Rough figures, taken from calculations and perturbed at random

Within approximate HSE06, La at a site normally held by Hf and Ti on the Hf sublattice on neighbouring sites in Hf0.5Zr0.5O2 in hafnia's polar orthorhombic form, with Hf and Zr in alternate (001) planes (remark: the host may rearrange around La_Hf–Ti_Hf(+1)) is found to have a transition level for +1/0 relative to the VBM of 0.58 eV.

Ca on the Zr sublattice directly beside the F_O substitutional defect in monoclinic ZrO2 in P21/c was studied in approximate HSE06 (remark: the host may rearrange around Ca_Zr(0)), where its binding energy for all-neutral constituents equals 4.05 eV.

Within approximate HSE06, the In-on-Hf substitution directly beside C on the O sublattice in baddeleyite-type HfO2 (remark: the host may rearrange around C_O–In_Hf(+5)) is found to have a transition level above valence band (+5/+3) of 2.5 eV.

Within approximate HSE06, N on O's site next to a vacancy of O in A-type La2O3 (remark: the host may rearrange around N_O(+2); a level of N_O–v_O may be missing) is found to have a charge-conserving binding energy for N_O(+2) + v_O(+2) → N_O–v_O(+4) of -0.17 eV.